# A fitted model's guesses for known or invented materials (not calculations)

At the ML-DFT (r2SCAN) level, Ti2Ge3Pb5O20 (P2/c, no. 13) (T = 300 K) shows a heat-carrier mean free path (median) of 28.2 nm.